Q: What does ML-r2SCAN give for BaScO2F (space group P4/mmm)?
A: The predicted band gap is 3.8 eV.